{"formula": "HfZr4Bi5", "sg": "I4/m", "xc": "ML-r²SCAN", "Young's modulus of elasticity [GPa]": 108}